Approximate values from a learned model for materials that may not exist (not first-principles results)

Q: What does ML-r2SCAN give for tau-Hf₂Co₂₁B₆(110)?
A: The adsorption energy of O by r2SCAN is -1.9 eV.

Task: estimate the ML-RPBE result for CaRhPtTlIn(001) (P4/nmm, #129).
Answer: adsorption energy of O by RPBE 0.5 eV

Q: What does ML-r2SCAN give for HfAl₅W₃₁Au₃(100) (Cmcm, #63)?
A: The adsorption energy of H2O by r2SCAN is -0.7 eV.

Task: estimate the ML-r2SCAN result for YHf₂Al₉(0001) (R3̄m, #166).
Answer: adsorption energy of O by r2SCAN -1.8 eV

Q: What does ML-r2SCAN give for the (110) surface of Rb2AsTe2 (C2/m)?
A: The adsorption energy of H by r2SCAN is 0.5 eV.

Task: estimate the ML-RPBE result for the (131) surface of Y4Sc10Sb9S3 (Cmmm).
Answer: adsorption energy of CO by RPBE -1.4 eV

Task: estimate the ML-r2SCAN result for the (115) surface of Fe5Ni7 (P4/mmm).
Answer: adsorption energy of H by r2SCAN -0.7 eV

Q: What does ML-r2SCAN give for GaSi₂B₁₂Rh₁₂(100) (P4̄m2, #115)?
A: The adsorption energy of S by r2SCAN is -1.5 eV.

Q: What does ML-r2SCAN give for Ca₂Rh₃Ir(101̄1) (R3̄m, #166)?
A: The adsorption energy of H by r2SCAN is -0.8 eV.

Task: estimate the ML model of the study of adsorption in HSE06+D4 (starting from r2SCAN+rVV10's structures) result for the (201) surface of VFeP (Pnma).
Answer: adsorption energy of H by HSE06+D4 -1.1 eV

Task: estimate the ML-r2SCAN result for ThHfC₂(011̄8) (R3̄m, #166).
Answer: adsorption energy of O by r2SCAN -1.5 eV

Task: estimate the ML-RPBE result for Bi₂FeO₄(011̄5) (R3̄m, #166).
Answer: adsorption energy of CO by RPBE -0.3 eV

Task: estimate the ML-RPBE result for Mn₃FeSe₆(0001) (R3̄, #148).
Answer: adsorption energy of C by RPBE 3.9 eV

Q: What does ML-RPBE give for the (101) surface of La5Ag2Bi (I4/mcm)?
A: The adsorption energy of OH by RPBE is -2.3 eV.

Task: estimate the ML-RPBE result for Y₂Ir₂Cu(010) (Immm, #71).
Answer: adsorption energy of OOH by RPBE 1.8 eV

Q: What does ML-r2SCAN give for Ir₂Fe(101) (Pnma, #62)?
A: The adsorption energy of OOH by r2SCAN is 2.9 eV.